Ac4Co3O9 (Pnma); ML-r²SCAN+U; effective mass of electrons: 1.14 m_e
NiZr6N4 (Cmcm), neutral Zr vacancy, Zr-rich; ML-r²SCAN; formation enthalpy: 3.12 eV
MoW/ZrO2 interface, with 2 O/nm² at the interface; ML-r²SCAN (remark: a learned potential made the glass); work of separation with slabs frozen at the interface geometry: 3.18 J/m²
Ca9Bi2Te6 (P21/c), (012) surface; an ML model of the study of adsorption in HSE06+D4 (starting from r²SCAN+rVV10's structures); adsorption energy ΔE_S calculated with HSE06+D4: -1.25 eV
Hf4GaAsN2 (P4/mmm), (100) surface; ML-r²SCAN; E_surf: 1.40 J/m²
film of ZnO(11-20) on YNiBi(100); ML-r²SCAN+rVV10 (remark: this method failed a lab check); interfacial work of separation: 1.70 J/m²
Li2O2 (P63/mmc), Li vacancy; ML-HSE (remark: further charges may be stable); ε(1-/0) − E_v: 0.82 eV
CaHgSi2P4 (I-4), temperature: 300; ML-r²SCAN+rVV10; mean κ_lat at 300 K with no phonon–isotope scattering (r2SCAN phonon BTE): 1.55 W/m·K